ML estimates for known or invented materials.

We ran ML-r2SCAN on PdHf$_6$Se$_2$ in P-62m and found that its minimum plasma frequency is 1.53 eV.
We ran ML-r2SCAN on Ta$_2$CaSrGe$_2$P$_2$ in I4/mmm and found that its density of states at the Fermi level with spin-orbit coupling is 0.288 per eV per atom.